Properties predicted by machine learning for known or invented materials (not calculations):

ML-DFT-r2SCAN gives WIr9Ga2 (P4/mmm, #123) an elastic shear modulus of 167 GPa.
ML-r²SCAN+rVV10 gives S5Cu4 (C2/m, #12) an elastic shear modulus of 21.8 GPa.
ML-DFT-r2SCAN gives WMnCo2 (P4/mmm, #123) an elastic shear modulus of 117 GPa.
ML-DFT-r2SCAN gives ordered In0.75Al0.25P (I-42m, #121) an elastic shear modulus of 38.3 GPa.
ML-r²SCAN+rVV10 predicts that LaZr2SiP2S12Cl (P-1, #2) has an elastic shear modulus of 11.7 GPa.
ML-DFT-r2SCAN predicts that CaLa4ScAl6 (P3m1, #156) has an elastic shear modulus of 35.3 GPa.
ML-DFT-r2SCAN predicts that CaPt4Si4 (I4/m, #87) has an elastic shear modulus of 46.5 GPa.
ML-DFT-r2SCAN gives Mn9Co10Rh5 (R-3m) an elastic shear modulus of 81 GPa.
ML-r²SCAN+D4 gives Co2GaAs (R-3, #148) an elastic shear modulus of 69 GPa.
ML-DFT-r2SCAN gives MgMnB4 (Cmmm, #65) an elastic shear modulus of 170 GPa.
ML-r²SCAN+rVV10 gives CdGa4Sb4Se (Cm, #8) an elastic shear modulus of 30.1 GPa.
ML-r²SCAN+rVV10 gives YScSi6 (Pmmn) an elastic shear modulus of 69 GPa.
ML-r²SCAN+rVV10 gives Nd3NiAlS7 (P63, #173) an elastic shear modulus of 34.7 GPa.
ML-DFT-r2SCAN gives SrRhF6 (Fm-3m, #225) an elastic shear modulus of 16.3 GPa.
ML-DFT-r2SCAN gives Na2MgScSn4Hg (P4/mmm) an elastic shear modulus of 18.3 GPa.
ML-DFT-r2SCAN predicts that PdInSn2 (P21/m, #11) has an elastic shear modulus of 21.2 GPa.